Surrogate-model predictions

When the GeSe(100)/Ho2O2Se(0001) interface is calculated with ML-predicted r2SCAN+rVV10, the work of separation W_sep is 0.4 J/m^2.

We ran ML-predicted r2SCAN+rVV10 on the SrAg5(0001)/hexagonal NbN(10-10) interface and found that its work of separation W_sep is 1.9 J/m^2.